Surrogate-model predictions for possibly hypothetical materials:

1. Mg32TeSe25S6 (P3m1): ML-HSE06 predicted VBM–CBM gap 2.9 eV
2. KVTeO6 (Cc): ML-HSE06 predicted VBM–CBM gap 3.5 eV
3. Ag6SF2 (P-31m): ML-HSE06 predicted VBM–CBM gap 0.0 eV
4. La$_{2}$Mg$_{3}$SiSb$_{6}$O$_{17}$ (P1): ML-HSE06 predicted VBM–CBM gap 3.5 eV
5. Rb$_{2}$Fe$_{2}$Ag$_{2}$Cl$_{5}$F$_{5}$ (P2$_{1}$): ML-HSE06 predicted VBM–CBM gap 2.8 eV
6. NaLaAg2(NdO3)2 (P21/c): ML-HSE06 (remark: 4f levels left out) predicted VBM–CBM gap 3.8 eV
7. Rb$_{2}$AmSc$_{3}$C$_{2}$O$_{11}$ (C2/c): ML-HSE06 predicted VBM–CBM gap 3.2 eV
8. Y$_{8}$GaBi$_{3}$As$_{2}$P$_{2}$ (R$\bar{3}$m): ML-HSE06 predicted VBM–CBM gap 0.0 eV
9. YBiAlRhO$_{6}$ (P$\bar{1}$): ML-DD-r2SCANH with spin-orbit coupling predicted VBM–CBM gap 3.1 eV
10. CsLiFe$_{2}$S$_{2}$Cl$_{4}$ (C2/c): ML-HSE06 predicted VBM–CBM gap 2.7 eV
11. BaPbP2O7 (Ima2): ML-HSE06 predicted VBM–CBM gap 5.7 eV
12. Nb$_{7}$Si$_{18}$Mo$_{7}$O$_{8}$ (P2$_{1}$/c): ML-HSE06 predicted VBM–CBM gap 0.0 eV
13. GeSbPH$_{18}$C$_{6}$Br$_{4}$ (P$\bar{1}$): ML-DD-r2SCANH with spin-orbit coupling predicted VBM–CBM gap 4.3 eV
14. KBaScMoO$_{6}$ (P4$_{2}$/mmc): ML-HSE06 predicted VBM–CBM gap 2.9 eV
15. CsCaSc$_{3}$F$_{12}$ (Imma): ML-G0W0 with spin-orbit coupling predicted VBM–CBM gap 10.8 eV
16. Si$_{14}$H$_{14}$Cl$_{2}$N$_{4}$Mn (P2$_{1}$): ML-HSE06 predicted VBM–CBM gap 2.8 eV